Approximate values from a learned model for possibly hypothetical materials

With ML-r²SCAN, we obtain for TiZn2 (space group P6222) an elastic constant (C44) of 69.1 GPa. Calculations on GaCu2Al9 (space group I41/amd) with ML-r²SCAN yield a mean interband ε2 from 800 to 2500 nm of 101.2. Calculations on HfNi4C16 (space group C2/c) with ML-r²SCAN yield an elastic constant (C11) of 346 GPa. Calculations on BaTiSi₃Te₉ (space group #143) with ML-r²SCAN yield a bulk over shear modulus of 1.72. With ML-r2SCAN with HSE06 band edges, we obtain for AlN(0001) covered by ErSi (remark: this method failed a lab check; 4f levels left out) a hole barrier of 3.53 eV. Calculations on As₂S₃ (space group #62) with ML-r2SCAN+D4 yield a predicted least direct gap of 1.46 eV. With ML-r2SCAN shifted to the HSE06 gap, we obtain for Pb₂BaPuO₈ (space group #65) an efficiency of an ideal solar cell 0.5 μm thick by direct absorption of 7.8 %. With ML-PBEsol, we obtain for Ca₄ScZn₃₃Cu₈ (space group #166) a states at Fermi level of 0.345 per eV per atom. Calculations on La₂Au₃Al₄Si₂ (space group #65) with ML-r²SCAN yield an interband ε2 (1.25 eV) of 22.9. Calculations on ThTa₂Si₄RuPt₃ (space group #194) with ML-r²SCAN yield a rms Fermi velocity of 3.31 ×10⁵ m/s. With ML-r2SCAN+rVV10, we obtain for Mg₆CuN₂ (space group #12) an absorption of a small sphere in water (400 to 700 nm) of 21.0 μm²/μm³. Calculations on amorphous Si80Mg15B5 oxynitride with 16% N with ML-r2SCAN+rVV10 (remark: a learned potential made the glass) yield a mean coordination of the cations of 4.02.